ML-r²SCAN predicts that an amorphous SiO2/HfO2 stack with an oxide layer whose cations are 75% germanium and 25% dysprosium (remark: a learned potential made the glass; this method failed a lab check; the HfO2 is largely crystalline) has a threshold shift of -0.130 V.